compound, space group, functional, refractive index perpendicular to the c axis at 589 nm
rhombohedral Zn2ScSbO6, R3, ML-r2SCAN shifted to the HSE06 gap, 2.02
rhombohedral Cs3MoO3F3, R3, ML-r2SCAN shifted to the HSE06 gap, 1.73
rhombohedral Na2K2CdSb2, R-3m, ML-r2SCAN+rVV10 shifted to the HSE06 gap, 2.77
rhombohedral RbMg4P3, R-3m, ML-r2SCAN shifted to the HSE06 gap, 2.78
Zn2Mn2P2O9, P-3c1, ML-r2SCAN+U shifted to the HSE06 gap, 1.77
trigonal Si3Te2Se4, P3m1, ML-r2SCAN+rVV10 shifted to the HSE06 gap, 3.55
trigonal Bi2TeOCl2, P3m1, ML-r2SCAN shifted to the HSE06 gap + SOC, 3.35
rhombohedral BaHg2WO6, R3, ML-r2SCAN shifted to the HSE06 gap, 2.34
rhombohedral Cs2KSc3F12, R-3m, ML-r2SCAN shifted to the HSE06 gap, 1.46
tetragonal CaGa2S4, I-4, ML-r2SCAN+rVV10 shifted to the HSE06 gap, 2.33
rhombohedral Cs2C2Te, R-3m, ML-r2SCAN+rVV10 shifted to the HSE06 gap, 2.13
tetragonal AgBePS4, I-4, ML-r2SCAN shifted to the HSE06 gap, 2.45